# Surrogate-model predictions for materials that may not exist

Ru₂FeNb(211) surface (space group Fm-3m) by ML-r²SCAN -> E_vac − E_F 4.07 eV
AuPd₃C(111) surface (space group Pm-3m) by ML-r²SCAN -> E_vac − E_F 5.25 eV
CuTc₈(411) surface (space group I4/mmm) by ML-r²SCAN -> E_vac − E_F 4.47 eV
Ir₄Hf₅Mg(001) surface (space group C2/m) by ML-r²SCAN -> E_vac − E_F 3.55 eV
Th2AgGe3 (space group Fmmm), (110) surface by ML-r²SCAN+rVV10 -> E_vac − E_F 3.87 eV
Hf₄ScC₅(01-15) surface (space group R-3m) by ML-r²SCAN -> E_vac − E_F 4.10 eV
SnHf₃N(130) surface (space group Cmcm) by ML-PBEsol -> E_vac − E_F 3.98 eV
Ga₇Mg₄Ca₃(20-1) surface (space group C2/m) by ML-r²SCAN+rVV10 -> E_vac − E_F 3.48 eV
Mg14CuZn (space group P-6m2), (0001) surface by ML-r²SCAN -> E_vac − E_F 3.81 eV
Ga₂Ag₄Sr(131) surface (space group Cmmm) by ML-r²SCAN -> E_vac − E_F 3.82 eV
LaIrAs (space group P63/mmc), (10-12) surface by ML-r²SCAN+rVV10 -> E_vac − E_F 3.52 eV
Ga₂W₂Ti₄Ge₄C₃(110) surface (space group Cmc2₁) by ML-r²SCAN -> E_vac − E_F 4.24 eV
Rb₂Cs₂Se(001) surface (space group P-42m) by ML-r²SCAN -> E_vac − E_F 1.88 eV
BaMg2Al (space group Cmcm), (010) surface by ML-r²SCAN -> E_vac − E_F 2.13 eV
Cr₄Mo₃(001) surface (space group I4/mmm) by ML-r²SCAN -> E_vac − E_F 3.79 eV
Y3Co7Ni2 (space group R-3m), (0001) surface by ML-PBEsol -> E_vac − E_F 2.91 eV